Estimated by a model fitted to DFT

Formula & Method & Remark & Interfacial work of separation [J m⁻²] \\
\hline
K$_{2}$SnCl$_{6}$(110) (Fm$\bar{3}$m)/Sr$_{2}$SnS$_{4}$(010) (Ama2) & estimated r2SCAN+rVV10 & - & 0.31 \\
P42/mnm RuO2(110) on F-43m ThNiSn(110) & estimated r2SCAN+rVV10 & this method failed a lab check: work of separation & 3.55 \\
MgB$_{2}$(0001) (P6/mmm)/SrPd$_{2}$(111) (Fd$\bar{3}$m) & estimated r2SCAN+rVV10 & - & 3.14 \\
Pm-3m LuPd(110) on P4/mmm TaRu(111) & estimated r2SCAN+rVV10 & - & 3.56 \\
AlAs(110) (F$\bar{4}$3m)/NaLuS$_{2}$(0001) (R$\bar{3}$m) & estimated r2SCAN+rVV10 & - & 0.3 \\
HfRu(110) (Pm$\bar{3}$m)/RuB$_{2}$(110) (Pmmn) & estimated r2SCAN+rVV10 & - & 5.03 \\
C2/m TaTe2(20-1) on P-62m Pd2Si(0001) & estimated r2SCAN+rVV10 & - & 1.27 \\
GdScO$_{3}$(100) (Pnma)/GdGaO$_{3}$(100) (Pnma) & estimated r2SCAN+rVV10 & - & 3.21 \\